Rough figures, taken from calculations and perturbed at random.

Approximate r²SCAN | substitutional Tl on Ge or Si sites at the Ge/Si0.25Ge0.75(001) interface (0.79×10¹⁴ atoms/cm²) (remark: the alloy is an ordered stand-in) | E(impurity at interface) − E(impurity in bulk Ge) | about -0.01 eV
For a system consisting of Sn in place of Si at the interface of GaP on Si(001) (0.84×10¹⁴ per cm²), the approximate r²SCAN E(impurity at interface) − E(impurity in bulk Si) is about -0.08 eV.
Modelling an interfacial Zn_Ge or Zn_Si defect in the Ge/Si(110) heterostructure (0.8×10¹⁴ atoms/cm²) with approximate r²SCAN, one finds that the E(impurity at interface) − E(impurity in bulk Ge) is about 0.07 eV.
As for substitutional Bi on the As site at the In0.5Al0.5As/In0.5Ga0.5As(001) interface (1.44×10¹⁴ atoms/cm²), the segregation energy from bulk In0.5Ga0.5As with approximate HSE06 comes out at 0.0 eV.
Our approximate HSE06 estimate of the segregation energy from bulk GaAs for Sn in place of Al or Ga at the interface of Al0.5Ga0.5As on GaAs(001) (1.56×10¹⁴ per cm²) is -0.07 eV.
For reference, the approximate r²SCAN segregation energy from bulk Al0.5Ga0.5As for substitutional Te on the As site at the Al0.5Ga0.5As/GaAs(001) interface (0.78×10¹⁴ atoms/cm²) is about -0.08 eV.
Turning to the B-on-Ga or B-on-In substitutional defect at the interface of In0.5Ga0.5P on (001) GaAs (0.78×10¹⁴ atoms/cm²), the approximate r²SCAN segregation energy from bulk GaAs amounts to about -0.1 eV.
The E(impurity at interface) − E(impurity in bulk Si) that approximate r²SCAN assigns to Si0.5Ge0.5 on (111) Si with C substitution for either Ge or Si at the interface (0.65×10¹⁴ atoms/cm²) (remark: the alloy is an ordered stand-in) is about -0.08 eV.
The segregation energy from bulk GaAs for the In-on-Al or In-on-Ga substitutional defect at the interface of AlAs on (001) GaAs (1.56×10¹⁴ atoms/cm²), according to approximate r²SCAN, is -0.02 eV.
The approximate r²SCAN E(impurity at interface) − E(impurity in bulk Si) for Br as an interstitial at the interface of Si0.5Ge0.5 on Si(111) (0.65×10¹⁴ per cm²) (remark: another sort of site lies lower; the alloy is an ordered stand-in) is -0.32 eV.
In the case of O_i at the Si0.5Ge0.5/Si(111) heterointerface (0.65×10¹⁴ atoms/cm²) (remark: the alloy is an ordered stand-in), the E(impurity at interface) − E(impurity in bulk Si) from approximate r²SCAN is -0.32 eV.
Note on O_i at the GaAs/Ge(001) heterointerface (1.55×10¹⁴ atoms/cm²) (remark: a nearly equal site gives another shift): E(impurity at interface) − E(impurity in bulk Ge) with approximate HSE06 is -0.11 eV.
Approximate r²SCAN | Si0.5Ge0.5 on (001) Si with Bi substitution for either Ge or Si at the interface (0.84×10¹⁴ atoms/cm²) (remark: the alloy is an ordered stand-in) | E(impurity at interface) − E(impurity in bulk Si) | 0.0 eV
For the segregation energy from bulk InP for the Se-on-As or Se-on-P substitutional defect at the interface of In0.5Ga0.5As on (001) InP (1.43×10¹⁴ atoms/cm²), the approximate r²SCAN value is 0.01 eV.
This section concerns Si0.75Ge0.25 on (110) Si with As substitution for either Ge or Si at the interface (1.19×10¹⁴ atoms/cm²) (remark: the alloy is an ordered stand-in), whose E(impurity at interface) − E(impurity in bulk Si) in approximate HSE06 is 0.1 eV.
The approximate r²SCAN segregation energy from bulk In0.25Ga0.75As for F as an interstitial at the interface of In0.25Ga0.75As on GaAs(001) (1.56×10¹⁴ per cm²) is -0.01 eV.
